Neural-network predictions for materials that may not exist (not simulated directly)

CaTiO3 (R-3), interstitial Ti; ML-DFT-HSE06 (remark: further charges may be stable); transition level above valence band (+1/0): 4.66 eV
TlVO(SeO4)2 (P212121), interstitial Tl; ML-r2SCAN with HSE06 band edges (remark: further charges may be stable); transition level above valence band (+1/0): 2.21 eV
AgCd2InSe4 (I-42m, No. 121), substitutional Sm on the Cd site (SmCd); ML-DFT-HSE06 (remark: further charges may be stable; 4f levels left out); transition level above valence band (+1/0): 1.20 eV
Ba3Bi6MgSe13 (P21/m, No. 11), Bi-on-Ba antisite defect (BiBa); ML-r2SCAN with HSE06 band edges (remark: further charges may be stable); transition level above valence band (+1/0): 1.29 eV
SrSnS3 (Pnma, No. 62), substitutional P on the Sn site (PSn); ML-DFT-HSE06 (remark: further charges may be stable); transition level above valence band (+1/0): 1.27 eV
ZnIn2SnP4 (I-42m, No. 121), substitutional Al on the Zn site (AlZn); ML-r2SCAN with HSE06 band edges (remark: further charges may be stable); transition level above valence band (+1/0): 1.45 eV
Cd2SnSiP4 (I-4, No. 82), substitutional In on the Cd site (InCd); ML-r2SCAN with HSE06 band edges (remark: further charges may be stable); transition level above valence band (+1/0): 1.91 eV
Ag2MgSnS4 (I-4, No. 82), substitutional Sb on the Sn site (SbSn); ML-r2SCAN with HSE06 band edges (remark: further charges may be stable); transition level above valence band (+1/0): 1.25 eV